To the reader: each result here is what a machine-learned model estimates the named functional would give, not a calculation or measurement. Some random noise has been added.

For the Au_i defect at the interface of Al2O3 on Si(001) (remark: an idealized interface; a learned potential made the glass), we find the ML-predicted r²SCAN segregation energy (final minus initial energy as the dopant leaves the semiconductor interior for the best interface site) to be -1.01 eV.
For reference, the ML-predicted r²SCAN segregation energy (energy change on moving the dopant from inside the semiconductor to its most stable interface site) for a substitutional nitrogen atom at the Cd/Si(111) interface (remark: an idealized interface) is -1.6 eV.
Modelling an interface between AuGa (relaxed from COD 9008926) and Ge(110) containing the nitrogen interstitial (remark: an idealized interface) with ML-predicted r²SCAN, one finds that the energy of segregation (dopant at the optimal interface site minus dopant in the semiconductor) is about -2.8 eV.
As for substitutional nitrogen at an interface site in the Hf0.5Zr0.5O1.45N0.36/Si(001) stack (remark: an idealized interface; a learned potential made the glass), the energy of segregation (dopant at the optimal interface site minus dopant in the semiconductor) with ML-predicted r²SCAN comes out at -1.7 eV.
ML-predicted r²SCAN interface segregation energy for iron at an interstitial site at the boundary between Si(001) and a film of BeAu (relaxed from COD 1510595) (remark: an idealized interface): -1.4 eV.
As for a substitutional selenium atom at the plane of contact between Yb and Si(110) (remark: an idealized interface), the best-site segregation energy (interface minus semiconductor interior) with ML-predicted r²SCAN comes out at about -2.46 eV.
ML-predicted r²SCAN puts the interfacial segregation energy for antimony occupying one Si site at the boundary between SiGe(110) and a film of Ru (remark: an idealized interface) at -1.00 eV.
The segregation energy (minimum dopant energy over interface sites minus its energy within the semiconductor) for a single indium atom replacing Si at the plane of contact between Er5Si3 and Si(001) (remark: an idealized interface), according to ML-predicted r²SCAN, is about -1.5 eV.
For the interfacial segregation energy for a single palladium interstitial at the YCu2 (relaxed from COD 2310298)/Si(111) interface (remark: an idealized interface), the ML-predicted r²SCAN value is -1.8 eV.
At the ML-predicted r²SCAN level, the bulk-to-interface segregation energy for the nitrogen-on-Ge substitution at the Ge(001) face beneath a layer of Ta (remark: an idealized interface) is -4.6 eV.
The ML-predicted r²SCAN data give the best-site segregation energy (interface minus semiconductor interior) for a single iron interstitial at the buried interface of Hf0.7Al0.3O1.59N0.18-covered SiGe(001) (remark: an idealized interface; a learned potential made the glass) as 0.1 eV.
